amorphous 53.8ZrO2–36.3WO3–9.9In2O3 (mol%) | ML-r²SCAN+rVV10 (remark: a learned potential made the glass) | Young's modulus of elasticity: 83 GPa
a-Sb14Ge19Se67 | ML-r²SCAN+rVV10 (remark: a learned potential made the glass) | Young's modulus of elasticity: 15.7 GPa
amorphous 52.9HfO2–19.1Sc2O3–15.4Al2O3–12.5Ta2O5 (mol%) | ML-r²SCAN+rVV10 (remark: a learned potential made the glass) | Young's modulus of elasticity: 137 GPa
a-La0.62Mg0.19Lu0.19O1.148N0.172 | ML-r²SCAN+rVV10 (remark: a learned potential made the glass) | Young's modulus of elasticity: 84 GPa
amorphous 88.3SiO2–9.5P2O5–2.2Al2O3 (mol%) | ML-r²SCAN+rVV10 (remark: a learned potential made the glass) | Young's modulus of elasticity: 64 GPa
amorphous 20.5Al2O3–30.1ZrO2–30.1HfO2–19.3TeO2 (mol%) | ML-r²SCAN+rVV10 (remark: a learned potential made the glass) | Young's modulus of elasticity: 120 GPa
a-Sb48Ge23Se29 | ML-r²SCAN+rVV10 (remark: a learned potential made the glass) | Young's modulus of elasticity: 31.5 GPa
amorphous N75Mo13B12 | ML-DFT (r2SCAN) (remark: a learned potential made the glass; the modulus is about 15% above a fully relaxed glass's) | Young's modulus of elasticity: 71 GPa
amorphous Ga29Ge25Sn46 alloy | ML-r²SCAN+rVV10 (remark: a learned potential made the glass) | Young's modulus of elasticity: 59 GPa
amorphous In15Ge70Si15 | ML-r²SCAN+rVV10 (remark: a learned potential made the glass) | Young's modulus of elasticity: 78 GPa
amorphous 85Ta2O5–15Bi2O3 (mol%) | ML-r²SCAN+rVV10 (remark: a learned potential made the glass) | Young's modulus of elasticity: 85 GPa
amorphous Nb92Ta8 oxide | ML-r²SCAN+rVV10 (remark: a learned potential made the glass) | Young's modulus of elasticity: 66 GPa
a-Ge21Sn13Te45S21 | ML-r²SCAN+rVV10 (remark: a learned potential made the glass) | Young's modulus of elasticity: 23.1 GPa
amorphous Hf72Si28 oxynitride with 89% N | ML-r²SCAN+rVV10 (remark: a learned potential made the glass) | Young's modulus of elasticity: 181 GPa
amorphous Zn51Ba33Sb16 oxide | ML-r²SCAN+rVV10 (remark: a learned potential made the glass) | Young's modulus of elasticity: 58 GPa
amorphous Cu46Zr46Si8 oxide | ML-r²SCAN+rVV10 (remark: a learned potential made the glass) | Young's modulus of elasticity: 108 GPa
amorphous 51ZrO2–38HfO2–11MgO (mol%) | ML-r²SCAN+rVV10 (remark: a learned potential made the glass) | Young's modulus of elasticity: 142 GPa
amorphous Al21La79 alloy | ML-r²SCAN+rVV10 (remark: a learned potential made the glass) | Young's modulus of elasticity: 32.3 GPa
a-Ti0.81Nb0.19O1.397N0.466 | ML-r²SCAN+rVV10 (remark: a learned potential made the glass) | Young's modulus of elasticity: 144 GPa
a-Si0.91Al0.09O0.355N1.066 | ML-r²SCAN+rVV10 (remark: a learned potential made the glass) | Young's modulus of elasticity: 217 GPa
amorphous 42.7Sc2O3–39.1In2O3–18.2WO3 (mol%) | ML-r²SCAN+rVV10 (remark: a learned potential made the glass) | Young's modulus of elasticity: 112 GPa
amorphous Hf96Bi4 oxide | ML-r²SCAN+rVV10 (remark: a learned potential made the glass) | Young's modulus of elasticity: 147 GPa
amorphous Th64Bi36 oxide | ML-r²SCAN+rVV10 (remark: a learned potential made the glass) | Young's modulus of elasticity: 85 GPa
amorphous Sn50Se45Hf5 oxide | ML-r²SCAN+rVV10 (remark: a learned potential made the glass) | Young's modulus of elasticity: 68 GPa
amorphous 69ZrO2–16TiO2–15HfO2 (mol%) | ML-r²SCAN+rVV10 (remark: a learned potential made the glass) | Young's modulus of elasticity: 140 GPa
a-Ge13As24Se19Ta44 | ML-r²SCAN+rVV10 (remark: a learned potential made the glass) | Young's modulus of elasticity: 87 GPa
amorphous 44.9In2O3–55.1GeO2 (mol%) | ML-r²SCAN+rVV10 (remark: a learned potential made the glass) | Young's modulus of elasticity: 96 GPa
a-C (3.152 g/cm3) | ML-r²SCAN+rVV10 (remark: a learned potential made the glass) | Young's modulus of elasticity: 701 GPa
amorphous Si50Zr50 oxynitride with 50% N | ML-r²SCAN+rVV10 (remark: a learned potential made the glass) | Young's modulus of elasticity: 144 GPa
amorphous Al40B41Co12Mo7 | ML-DFT (r2SCAN) (remark: a learned potential made the glass; the modulus is about 15% above a fully relaxed glass's) | Young's modulus of elasticity: 185 GPa
a-Si0.54Al0.33Y0.13O1.469N0.2 | ML-r²SCAN+rVV10 (remark: a learned potential made the glass) | Young's modulus of elasticity: 108 GPa
amorphous 73.9Bi2O3–12.2GeO2–10.4PbO–3.5TiO2 (mol%) | ML-r²SCAN+rVV10 (remark: a learned potential made the glass) | Young's modulus of elasticity: 40.5 GPa